# Predictions of a model fitted to DFT for real and hypothetical materials (not calculations)

When Sb on Sn's site in Ag2SnTeS2 (space group Imm2) is calculated with ML-hybrid DFT (HSE06) (remark: further charges may be stable), the (1+/0) donor level above the valence band is 0.50 eV.

When Ta3N5(110) with a NbB(010) overlayer is calculated with ML-r²SCAN+rVV10 with HSE06 band edges (remark: this method failed a lab check), the Schottky barrier Φn is 0.32 eV.

When a Pt(111) coating on rock salt-structured MgO(110) is calculated with ML-r²SCAN+rVV10 (remark: this method failed a lab check), the interfacial cleavage energy is 2.04 J m⁻².

We ran ML-r²SCAN+rVV10 on trigonal ZrNiGe2Se3S5 (space group P31) and found that its electron effective mass is 1.62 m_0.

When orthorhombic KTl2H3Se3F12 (space group Cmc21) is calculated with ML-DFT (r2SCAN), the bulk modulus B0 is 15.8 GPa.

When a-Ga0.72Zn0.28O1.36 is calculated with ML-DFT (r2SCAN) (remark: a learned potential made the glass), the εs is 11.6.

We ran ML-DFT (r2SCAN) on a (0001) slab of rhombohedral ScTlPo2 (space group R-3m) and found that its specific surface energy is 0.17 J m⁻².

When NaScMgTiO4 (space group P21/m) is calculated with ML-r²SCAN+U, the bulk modulus B0 is 142 GPa.

When the Sc(0001)/ML BiOCl junction is calculated with ML-r²SCAN+rVV10, the unrelaxed work of adhesion is 5.37 J m⁻².

We ran ML-r²SCAN+rVV10 on a Tl(0001) coating on rutile-structured MgF2(100) (remark: this method failed a lab check) and found that its interfacial cleavage energy is 0.22 J m⁻².

We ran ML-DFT (r2SCAN) on a TaPt3 contact to AlAs(001) and found that its interfacial energy σ is 0.69 J m⁻².

We ran ML-DFT (r2SCAN) on rhombohedral La16Bi15ScO48 (space group R3) and found that its shear modulus is 29.8 GPa.

We ran ML-DFT (r2SCAN) on tetragonal B4As3P (space group I-42m) and found that its shear modulus is 147 GPa.

When a neutral plutonium vacancy in rhombohedral Rb2MgPu3O12 (space group R-3m) (under plutonium-rich conditions) is calculated with ML-DFT (r2SCAN), the defect formation energy is 12.83 eV.

We ran ML-hybrid DFT (HSE06) on C7H13NO4 (space group Pc) and found that its predicted VBM–CBM gap is 6.73 eV.

We ran ML-DFT (r2SCAN) on orthorhombic ThZrIn3C5 (space group Pmm2) and found that its bulk modulus B0 is 88 GPa.

We ran ML-DFT (r2SCAN) on amorphous SiO2/HfO2 with a mixed-oxide dipole layer (50% Lu, 50% Ca) (remark: a learned potential made the glass; this method failed a lab check; the HfO2 is largely crystalline) and found that its ΔVT is -0.595 V.

We ran ML-DFT (r2SCAN) on Cu8SnS8 (space group Fm-3m) and found that its formation energy per atom is -0.26 eV atom⁻¹.

We ran an ML model of a dielectric-dependent hybrid with spin–orbit coupling on Ba0.5Pb0.5SnO3/LaGa0.5Sc0.5O3, (001) orientation, at the in-plane lattice constant of KTa0.25Sb0.75O3 (remark: this method failed a lab check) and found that its valence band offset Ev(Ba0.5Pb0.5SnO3) − Ev(LaGa0.5Sc0.5O3) is 0.12 eV.

We ran ML-r²SCAN+rVV10 on tetragonal Y5As4S (space group I4/mmm) and found that its shear modulus is 60 GPa.

When InGaP (68.75% In)/InAlAs (25% In), (001) orientation, at the in-plane lattice constant of InP is calculated with ML-HSE06 with spin–orbit coupling (remark: this method failed a lab check), the valence band offset Ev(In0.6875Ga0.3125P) − Ev(In0.25Al0.75As) is -0.01 eV.

When Gd2V2O7 (space group C2) is calculated with ML-hybrid DFT (HSE06), the predicted VBM–CBM gap is 2.25 eV.

When cubic NbNi2Sn (space group Fm-3m) is calculated with ML-PBEsol with spin–orbit coupling, the intrinsic resistivity at 300 K is 62 μΩ-cm.

When Cu2ZnSnSe4(100) with a W5Si3(110) overlayer is calculated with ML-r²SCAN+rVV10 with HSE06 band edges (remark: this method failed a lab check), the Schottky barrier Φn is 0.16 eV.

When a (0001) slab of trigonal ordered Hf0.5Zr1.5C (space group P-3m1) is calculated with ML-RPBE, the DFT-RPBE adsorption energy E_ads of H is -1.30 eV.

We ran ML-r²SCAN+rVV10 on a-B0.78H0.12C0.06N0.04 (density 2.464 g/cm³) (remark: a learned potential made the glass) and found that its modulus of elasticity in tension is 378 GPa.

When a (110) slab of cubic Zn19Co8N7 (space group Fm-3m) is calculated with ML-DFT (r2SCAN), the WF is 4.35 eV.

We ran ML-DFT (r2SCAN) on monoclinic Ra21OSe6S8F12 (space group Cm) and found that its shear modulus is 19.6 GPa.

When P63/mmc Zr(0001) on Fm-3m CaSe(100) is calculated with ML-r²SCAN+rVV10 with HSE06 band edges (remark: this method failed a lab check), the Schottky barrier Φn is 0.24 eV.

When trigonal ScFe2CuO5 (space group P3m1) is calculated with ML-DFT (r2SCAN), the predicted VBM–CBM gap is 0.41 eV.

When tetragonal ZnCd2Se2S4 (space group I4122) is calculated with ML-HSE06 with spin-orbit coupling where it matters, averaged at 300 K, over all directions, the avg. mh* at the HSE06 level is 0.80 m_0.

When a (0001) slab of trigonal Ti2NbC3 (space group P-3m1) is calculated with an ML model of the study of adsorption in HSE06 (starting from r²SCAN's structures), the H adsorption energy (HSE06) is -1.07 eV.